Estimates, from a fitted model

For each compound: ML-estimated forbidden gap [eV]; ML-estimated Debye temperature [kelvin]; ML-estimated bulk modulus K [GPa]
NbSe0.1S2.9 = 1.06 299 46
La2VCdO6 = 1.21 379 140
Rb3Ca2Sb3S8 = 2.13 198 23
Li2CdGe0.92Si0.08S4 = 3.20 304 47
Ta4Zn4Te3O20 = 3.97 311 70
La0.15Ce1.85CdSe2O2 = 2.07 252 71
Ca2F3Br = 7.90 354 55
Ga2Ag2GeS6 = 2.73 253 45
RbCuZr0.85Ti0.15S3 (Cmcm) = 1.22 259 44
Zn0.94Mg0.06Te = 2.34 222 50
AlCd2KSe4 = 2.43 183 32
PbCr2S4 = 0.94 273 70
LaSBr = 3.67 224 48
InCsO2 = 3.49 249 64
SnCu2SrO4 (P3_1, No. 144) = 2.02 323 90
VLi6O5Cl = 4.09 537 55
InAgS1.8O0.2 = 1.88 204 55
RuCrMn2O6 = 0.94 498 170
Sr3Sb2.76GaN0.24 = 0.68 213 38
TaAgSe3 = 0.44 215 80
RbSrSbSe3 = 1.77 162 21
Al0.1Fe0.9N = 0.42 531 190
B6As0.28P0.72 (R-3m, No. 166) = 3.33 1130 170
ZrS0.16Se1.84 = 1.08 223 37